ML-r²SCAN predicts that BeAl2Zn4HgTe9 in C2/c has a ΔH_f of -0.50 eV atom⁻¹. an ML model of a learned potential gives Si13Sb5Te3Se79 glass (at.%) a mass density ρ_m of 3.93 g/cm3. ML-r²SCAN gives Y6Pd2P3S in C2/m a ΔH_f of -1.57 eV atom⁻¹. ML-r2SCAN+rVV10 predicts that La0.88Al0.12O0.896N0.403 glass (remark: a learned potential made the glass) has a formation energy per atom of -2.87 eV atom⁻¹. ML-r2SCAN, quasi-harmonic to first order predicts that Zn3MgGe2O8 in R3 has an α_V/3 at 300 K (r2SCAN) of 3.1 10⁻⁶/K. ML-r²SCAN predicts that a neutral vacancy on the calcium sublattice in CaPtP in P2_13 (Ca-rich) has a ΔE_f of 3.49 eV. ML-r²SCAN gives YNi2Al2B in P4/mmm an electrical resistivity at 300 K of 17.2 μΩ·cm. ML-r²SCAN gives the (112) surface of YBe2Ga2 in I4/mmm a workfunction of 4.28 eV. ML-HSE predicts that the (001) surface of MgBiS2F in P4/nmm (from the bulk band edges) has an ionisation energy of 5.65 eV. ML-HSE predicts that F vacancy in Sr2InF7 in P21/c (remark: further charges may be stable) has an acceptor ionization energy (0/-) of 6.21 eV. ML-HSE predicts that CrNTe in P213 has an ε_∞ of 14.8. ML-r²SCAN predicts that Y12Mg2In6Si5Sn2 in I4/m has a plasma energy ħω_p of 1.97 eV.